These calculated values have been blurred a little, so none is exact

Task: estimate the approximate DFT-HSE06 result for a vacancy–phosphorus defect pair (V_{Mo}–P_{S}) in 2H-MoS2 (P63/mmc, no. 194) (remark: P_S–v_Mo can rearrange into a lower defect).
Answer: binding energy of the complex (isolated defects minus complex) for P_{S} (q = -1) + V_{Mo} (q = -1) → (P_{S}-V_{Mo}) (q = -2) 1.44 eV

Q: What does approximate DFT-HSE06 give for a carbon–boron defect pair (C_{N}–B_{Si}) in β-Si3N4?
A: The donor ionization energy (1+/0) is 4.33 eV.

Task: estimate the approximate DFT-HSE06 result for Nb on Zr's site next to Si on Zr's site in monoclinic ZrO2 (P21/c).
Answer: (1+/0) level relative to the valence band maximum 3.84 eV

Q: What does approximate DFT-HSE06 give for La on Hf's site next to Sr on Hf's site in HfZrO4 (Pc) (an ordered alloy)?
A: The binding energy of the complex (isolated defects minus complex) for La_{Hf} (q = 0) + Sr_{Hf} (q = 0) → (La_{Hf}-Sr_{Hf}) (q = 0) is 0.22 eV.

Task: estimate the approximate DFT-HSE06 result for a cadmium–carbon defect pair (Cd_{In}–C_{P}) in cubic InP (F-43m, no. 216) (remark: C_P–Cd_In can rearrange into a lower defect).
Answer: binding energy of the complex (isolated defects minus complex) for EF at the CBM -0.3 eV

Q: What does approximate DFT-HSE06 give for a carbon–beryllium defect pair (C_{As}–Be_{Al}) in B3 AlAs?
A: The (1-/2-) level relative to the valence band maximum is 1.14 eV.

Q: What does approximate DFT-HSE06 give for Cl on C's site next to a vacancy of Si in 4H-SiC (P63mc) (remark: v_Si can rearrange into a lower defect)?
A: The binding energy of the complex (isolated defects minus complex) for Cl_{C} (q = +2) + V_{Si} (q = -1) → (Cl_{C}-V_{Si}) (q = +1) is 5.33 eV.

Task: estimate the approximate DFT-HSE06 result for a lithium–carbon defect pair (Li_{i}–C_{O}) in monoclinic HfO2.
Answer: acceptor ionization energy (0/1-) 2.79 eV

Task: estimate the approximate DFT-HSE06 result for diffusion of the Al_{Zn}-V_{Zn} complex in wurtzite ZnO (P63mc, no. 186) (1- charge state).
Answer: energy barrier for migration within the (0 0 1) plane 1.9 eV

Q: What does approximate DFT-HSE06 give for interstitial N next to interstitial N in wurtzite GaN (P63mc)?
A: The binding energy of the complex (isolated defects minus complex) for N_{i} (q = 0) + N_{i} (q = +1) → (N_{i}-N_{i}) (q = +1) is 1.96 eV.

Task: estimate the approximate DFT-HSE06 result for a zinc–oxygen defect pair (Zn_{Al}–O_{N}) in w-AlN (remark: at or just beyond a band edge in HSE06).
Answer: (0/2-) level relative to the valence band maximum 5.44 eV

Q: What does approximate DFT-HSE06 give for a silicon–nitrogen defect pair (Si_{Ga}–N_{O}) in β-Ga2O3 (C2/m, no. 12)?
A: The binding energy of the complex (isolated defects minus complex) for N_{O} (q = -1) + Si_{Ga} (q = +1) → (N_{O}-Si_{Ga}) (q = 0) is 0.74 eV.

Q: What does approximate DFT-r2SCAN give for interstitial tungsten (W_{i}) diffusion in ordered crystalline InGaZnO4 (P2/m, no. 10) (4+ charge state) (remark: In r2SCAN a form with the displaced host atom further from the guest, or the host further rearranged, lies up to 0.8 eV below the lowest compact form)?
A: The migration barrier along [0 1 0] is 0.95 eV.

Task: estimate the approximate DFT-HSE06 result for a vacancy–vacancy defect pair (V_{Zn}–V_{Zn}) in zinc-blende ZnS (remark: v_Zn–v_Zn(0) can rearrange into a lower defect; v_Zn–v_Zn can rearrange into a lower defect).
Answer: binding energy of the complex (isolated defects minus complex) for V_{Zn} (q = 0) + V_{Zn} (q = 0) → (V_{Zn}-V_{Zn}) (q = 0) 1.14 eV

Q: What does approximate DFT-r2SCAN give for interstitial hafnium (Hf_{i}) diffusion in hexagonal La2O3 (P-3m1, no. 164) (4+ charge state)?
A: The energy barrier for migration within the (0 0 1) plane is 1.66 eV.

Q: What does approximate DFT-HSE06 give for interstitial palladium (Pd_{i}) diffusion in bixbyite Sc2O3 (Ia-3, no. 206) (neutral charge state)?
A: The barrier to long-range migration in three dimensions is 0.25 eV.

Task: estimate the approximate DFT-HSE06 result for a nitrogen–aluminum defect pair (N_{O}–Al_{Sn}) in rutile SnO2 (remark: Al_Sn–N_O(+3) has rearranged away from the named sites).
Answer: (4+/3+) level relative to the valence band maximum 1.2 eV

Q: What does approximate DFT-HSE06 give for an aluminum–aluminum defect pair (Al_{Si}–Al_{Si}) in ZrSiO4 (I41/amd, no. 141)?
A: The binding energy of the complex (isolated defects minus complex) for neutral pair from neutral constituents is 1.15 eV.

Task: estimate the approximate DFT-r2SCAN result for interstitial palladium (Pd_{i}) diffusion in rutile GeO2 (P42/mnm, no. 136) (2+ charge state).
Answer: migration barrier along [0 0 1] 0.95 eV

Task: estimate the approximate DFT-HSE06 result for interstitial hydrogen (H_{i}) diffusion in zinc-blende ZnTe (F-43m, no. 216) (1- charge state).
Answer: barrier to long-range migration in three dimensions 1.06 eV

Q: What does approximate DFT-HSE06 give for N on O's site next to interstitial H in bixbyite In2O3 (Ia-3) (remark: N_O–H_i(+6) is lower with its parts further apart; N_O–H_i(+6) may not be converged; N_O–H_i(+4) may not be converged; the host may rearrange around N_O–H_i(+6))?
A: The (6+/4+) level's depth below the conduction band minimum is 2.66 eV.

Q: What does approximate DFT-HSE06 give for B on Si's site next to Sn on Si's site in alpha-quartz SiO2 (P3221)?
A: The binding energy of the complex (isolated defects minus complex) for B_{Si} (q = -1) + Sn_{Si} (q = 0) → (B_{Si}-Sn_{Si}) (q = -1) is 0.34 eV.

Task: estimate the approximate DFT-HSE06 result for a silicon–arsenic defect pair (Si_{i}–As_{Si}) in diamond cubic Si (Fd-3m, no. 227) (remark: As_Si–Si_i(-1) has rearranged away from the named sites).
Answer: binding energy of the complex (isolated defects minus complex) for As_{Si} (q = +1) + Si_{i} (q = -1) + e⁻ → (As_{Si}-Si_{i}) (q = -1) 1.28 eV

Q: What does approximate DFT-HSE06 give for a vacancy–vacancy defect pair (V_{N}–V_{B}) in hexagonal BN (remark: the host may rearrange around v_B–v_N(+1))?
A: The (1+/0) level relative to the valence band maximum is 0.45 eV.